Machine-learning estimates (not first-principles results).

[ML-r²SCAN] Sr5Be3Ge4O16 (I-42d, tetragonal): maximum polar LO phonon wavenumber = 958 cm⁻¹
[ML-r²SCAN and r²SCAN+rVV10] ordered Mg0.75Hg0.25Te0.75S0.25 (Pmm2, orthorhombic): maximum polar LO phonon wavenumber = 354 cm⁻¹
[ML-r²SCAN and HSE06] ordered Rb0.25Na0.5Li0.25F (Cmcm, orthorhombic): maximum polar LO phonon wavenumber = 587 cm⁻¹
[ML-r²SCAN+rVV10 and r²SCAN] C2H6CsN4O4P (Fdd2, orthorhombic): maximum polar LO phonon wavenumber = 3685 cm⁻¹
[ML-r²SCAN] CaBi2GeO6 (R3, rhombohedral): maximum polar LO phonon wavenumber = 659 cm⁻¹
[ML-r²SCAN] BaAl12O19 (Pcca, orthorhombic): maximum polar LO phonon wavenumber = 948 cm⁻¹
[ML-PBEsol+U] Nb3Ni4Mo3O17 (C2/c): maximum polar LO phonon wavenumber = 822 cm⁻¹
[ML-r²SCAN] Si(PO4)F (Pnma): maximum polar LO phonon wavenumber = 1325 cm⁻¹
[ML-r²SCAN and r²SCAN+rVV10] LiMg2AlSe4 (I-42m, tetragonal): maximum polar LO phonon wavenumber = 409 cm⁻¹
[ML-r²SCAN+U and HSE06] ZnCoSi2O6 (C2/c): maximum polar LO phonon wavenumber = 1138 cm⁻¹
[ML-r²SCAN+U and HSE06] Rb4Pu2Ge2WF20 (P222, orthorhombic): maximum polar LO phonon wavenumber = 610 cm⁻¹
[ML-r²SCAN] La2S2(CN2) (P-3m1): maximum polar LO phonon wavenumber = 2104 cm⁻¹
[ML-r²SCAN] ScAlSnO5 (Pbam, orthorhombic): maximum polar LO phonon wavenumber = 850 cm⁻¹
[ML-r²SCAN] Li6Mg5Si4B2O19 (Pm): maximum polar LO phonon wavenumber = 1199 cm⁻¹
[ML-r²SCAN] ordered LiTa0.5Nb0.5O3 (C2, monoclinic): maximum polar LO phonon wavenumber = 901 cm⁻¹
[ML-r²SCAN+U and HSE06] Cs2PuZnFe3O8 (Imma, orthorhombic): maximum polar LO phonon wavenumber = 716 cm⁻¹
[ML-r²SCAN] LaAsS3 (Pna21, orthorhombic): maximum polar LO phonon wavenumber = 364 cm⁻¹
[ML-r²SCAN+rVV10 and r²SCAN] AlC4N2H4Cl3 (C2/c): maximum polar LO phonon wavenumber = 3220 cm⁻¹
[ML-r²SCAN+U and HSE06] Rb10Sc2Al3Ni5F35 (P1, triclinic): maximum polar LO phonon wavenumber = 683 cm⁻¹
[ML-r²SCAN+U and HSE06] Ga2Si3O9 (P-1, triclinic): maximum polar LO phonon wavenumber = 1206 cm⁻¹
[ML-r²SCAN] CaMg6BeSi2As8 (I-4): maximum polar LO phonon wavenumber = 452 cm⁻¹
[ML-r²SCAN+rVV10 and r²SCAN] CsSCN (Pnma, orthorhombic): maximum polar LO phonon wavenumber = 2163 cm⁻¹
[ML-r²SCAN] K9GeBi3PdSe13 (P21/c): maximum polar LO phonon wavenumber = 280 cm⁻¹
[ML-r²SCAN and HSE06] NaNpO2(GeO3) (Pmn21, orthorhombic): maximum polar LO phonon wavenumber = 930 cm⁻¹
[ML-r²SCAN and HSE06] CoSi4N6 (Pnnm): maximum polar LO phonon wavenumber = 1198 cm⁻¹
[ML-r²SCAN and r²SCAN+rVV10] CaCu2F12 (C2): maximum polar LO phonon wavenumber = 731 cm⁻¹
[ML-r²SCAN] SrAlF5 (P21, monoclinic): maximum polar LO phonon wavenumber = 752 cm⁻¹
[ML-r²SCAN and HSE06] ZnNiCr4S8 (F-43m, cubic): maximum polar LO phonon wavenumber = 393 cm⁻¹
[ML-r²SCAN and HSE06] CrSb2AsP3O12 (P1, triclinic): maximum polar LO phonon wavenumber = 1193 cm⁻¹
[ML-r²SCAN and HSE06] CaNbF6 (C2/m, monoclinic): maximum polar LO phonon wavenumber = 642 cm⁻¹
[ML-r²SCAN and r²SCAN+rVV10] ScPS4 (P-1, triclinic): maximum polar LO phonon wavenumber = 635 cm⁻¹
[ML-r²SCAN+rVV10 and r²SCAN] LaY3Mg12Sb12 (Amm2, orthorhombic): maximum polar LO phonon wavenumber = 284 cm⁻¹